CsTbBeTe₃ [#63] by ML-r2SCAN+rVV10 => mean κ_lat at 300 K with no phonon–isotope scattering (r2SCAN phonon BTE) 1.1 W/m-K
Li₃Y₂ScSe₆ [#12] by ML-r2SCAN+rVV10 => mean κ_lat at 300 K with no phonon–isotope scattering (r2SCAN phonon BTE) 2.1 W/m-K
RaY₂F₈ [#12] by ML-r2SCAN => mean κ_lat at 300 K with no phonon–isotope scattering (r2SCAN phonon BTE) 2.7 W/m-K
RaP3 [C2/m], temperature: 300 by ML-r2SCAN+rVV10 => mean κ_lat at 300 K with no phonon–isotope scattering (r2SCAN phonon BTE) 2.7 W/m-K
Ra₂FeInO₅ [#148], at T = 300 K by ML-r2SCAN+U => isotope-pure lattice thermal conductivity (LTC) 2.6 W/m-K
LiRaBS₃ [#14] by ML-r2SCAN => mean κ_lat at 300 K with no phonon–isotope scattering (r2SCAN phonon BTE) 0.8 W/m-K
Be₃GeAs₂Se₂ [#115], temperature: 300 by ML-r2SCAN => mean κ_lat at 300 K with no phonon–isotope scattering (r2SCAN phonon BTE) 75 W/m-K
LaScSiO5 [P-1], at 300 K by ML-r2SCAN => isotope-pure lattice thermal conductivity (LTC) 4 W/m-K
Ba₂YGaTe₅ [#36] by ML-r2SCAN => mean κ_lat at 300 K with no phonon–isotope scattering (r2SCAN phonon BTE) 1.3 W/m-K
Ca₂SeTe [#123], at T = 300 K by ML-r2SCAN => isotope-pure lattice thermal conductivity (LTC) 9 W/m-K
La₄SbAsO₉ [#12] by ML-r2SCAN => mean κ_lat at 300 K with no phonon–isotope scattering (r2SCAN phonon BTE) 2.6 W/m-K
Li4RaAs2 [R-3m] by ML-r2SCAN => mean κ_lat at 300 K with no phonon–isotope scattering (r2SCAN phonon BTE) 2.5 W/m-K
LaSc₅Al₈N₁₄ [#24], at T = 300 K by ML-r2SCAN => isotope-pure lattice thermal conductivity (LTC) 14 W/m-K
In3Cr2Cl9 [P63/mmc], at 300 K by ML-r2SCAN+rVV10 => isotope-pure lattice thermal conductivity (LTC) 0.5 W/m-K
Ra₂SbBr [#166] by ML-r2SCAN+rVV10 => mean κ_lat at 300 K with no phonon–isotope scattering (r2SCAN phonon BTE) 1.3 W/m-K
Zn₉Hg₂Te₄S₁₅ [#2] by ML-r2SCAN => mean κ_lat at 300 K with no phonon–isotope scattering (r2SCAN phonon BTE) 1.6 W/m-K